Machine-learning estimates, not calculations

compound & functional & remark & interface separation energy [J/m^2] \\
\hline
film of PtTe$_2$(0001) on CdAs$_2$O$_6$(10$\bar{1}$0) & estimated r2SCAN+rVV10 & this method failed a lab check: work of separation & 0.6 \\
R3m NiS(11-20) on I4/mmm Ca4P2O(001) & estimated r2SCAN+rVV10 & this method failed a lab check: work of separation & 1.21 \\